Estimates, from a fitted model

Columns: ML-estimated atomic volume [Å³]; ML-estimated heat conductivity [W/m·K]; ML-estimated characteristic Debye temperature [kelvin]; ML-estimated elastic modulus [GPa]; ML-estimated ΔH_f [eV/atom]
Ta2PtS6 | 19.3, 14.9, 236, 72, -0.92
KTi₂O₂Cu₈H₃ | 11.7, 14.8, 309, 100, -0.50
SiGa4O8 | 10.6, 7.8, 599, 220, -2.46
La$_2$GeBr$_2$ | 33, 1.33, 193, 41, -1.73
K$_2$WO$_3$ | 17.0, 3.32, 284, 69, -2.01
Tb9Nb5O5 | 19.4, 8.5, 251, 120, -1.55
Na$_3$TbW$_2$O$_6$ | 12.0, 3.90, 392, 150, -2.26
ordered Na$_{1.5}$K$_{0.5}$O | 15.7, 3.66, 430, 63, -1.40
FeH$_6$C$_2$Br$_2$O$_4$ (C2/c, monoclinic) | 12.5, 1.65, 262, 26, -0.83
TbNdV$_2$O$_8$ | 14.0, 6.0, 399, 120, -3.16
Li$_2$Ca(WO$_4$)$_2$ | 12.0, 1.88, 365, 100, -2.56
Rb$_4$Cu$_2$Te$_2$S$_5$ | 30, 0.68, 180, 28, -0.80
Mo5Se6 | 22, 2.46, 184, 45, -0.54
InAuO$_3$ | 12.9, 7.2, 321, 140, -0.97
Li$_4$Sn$_2$TiC$_4$O$_{16}$ | 10.5, 2.48, 468, 90, -2.02
AlH$_6$S$_2$NO$_{10}$F$_4$ | 10.7, 1.44, 343, 32, -1.54
NbRu$_2$C$_6$Br$_7$O$_6$ | 23, 2.00, 152, 17, -0.73
EuPt$_4$As$_{12}$ | 19.8, 3.56, 258, 120, -0.52
MnSbS$_2$N | 19.3, 2.39, 255, 64, -0.37
CuTeAs | 24, 2.98, 221, 60, -0.07
Sm2GeN2O8 | 12.9, 1.77, 377, 100, -2.08
Sr$_3$AlP$_3$ (Cmce, orthorhombic) | 27, 1.67, 310, 72, -1.21
Ba$_2$CaBiO$_6$ | 15.8, 2.71, 365, 140, -2.47
indium trichloride (InCl$_3$) | 27, 1.69, 166, 20, -1.40